Surrogate-model predictions

- cubic Fe$_4$N(110)/monoclinic LaTaO$_4$(001): ML-predicted r2SCAN+rVV10 (remark: this method failed a lab check: work of separation) work of interfacial separation 1.5 J m-2
- cubic Al(110)/tetragonal Cu$_2$S(102): ML-predicted r2SCAN+rVV10 (remark: this method failed a lab check: work of separation) work of interfacial separation 1.5 J m-2
- hexagonal Ho(10$\bar{1}$1)/cubic Pt(110): ML-predicted r2SCAN+rVV10 work of interfacial separation 5.5 J m-2
- cubic Pd(100)/orthorhombic Si$_2$CN$_4$(100): ML-predicted r2SCAN+rVV10 (remark: this method failed a lab check: work of separation) work of interfacial separation 1.7 J m-2
- monoclinic Ga$_4$GeO$_8$(20$\bar{1}$)/orthorhombic GeSe(100): ML-predicted r2SCAN+rVV10 work of interfacial separation 0.3 J m-2
- cubic Ir$_2$P(110)/cubic RuS$_2$(100): ML-predicted r2SCAN+rVV10 (remark: this method failed a lab check: work of separation) work of interfacial separation 2.3 J m-2
- cubic YNiSb(110)/cubic Xe(100): ML-predicted r2SCAN+rVV10 work of interfacial separation 0.3 J m-2
- orthorhombic ScSi(001)/SiO$_2$(001) (P4$_1$2$_1$2): ML-predicted r2SCAN+rVV10 (remark: this method failed a lab check: work of separation) work of interfacial separation 1.9 J m-2
- rhombohedral BiI$_3$(01$\bar{1}$2)/cubic LaN(100): ML-predicted r2SCAN+rVV10 work of interfacial separation 0.6 J m-2
- Ti-terminated Ti$_2$AlN(0001)/Re(0001) interface: ML-predicted r2SCAN+rVV10 (remark: this method has passed no lab check, and failed one on pairs that react) work of separation (WoS) 5.6 J m-2
- P63/mmc Nb2GaC(10-10) on I41/a HfGeO4(112): ML-predicted r2SCAN+rVV10 (remark: this method failed a lab check: work of separation) work of interfacial separation 2.1 J m-2
- NbN(001)/Sr(111) interface: ML-predicted r2SCAN+rVV10 (remark: this method has passed no lab check, and failed one on pairs that react) work of separation (WoS) 1.2 J m-2
- ε-TaN-structured TaN(11$\bar{2}$0)/Zr(0001) interface: ML-predicted r2SCAN+rVV10 (remark: this method has passed no lab check, and failed one on pairs that react) work of separation (WoS) 4.1 J m-2
- rhombohedral Y$_2$C(0001)/orthorhombic HfSi$_2$(010): ML-predicted r2SCAN+rVV10 work of interfacial separation 3.5 J m-2
- hexagonal Ru(10$\bar{1}$0)/cubic HfPdSn(100): ML-predicted r2SCAN+rVV10 (remark: this method failed a lab check: work of separation) work of interfacial separation 4.2 J m-2
- tetragonal Nb$_3$Si$_2$(100)/tetragonal Ti$_5$Se$_4$(110): ML-predicted r2SCAN+rVV10 work of interfacial separation 2.7 J m-2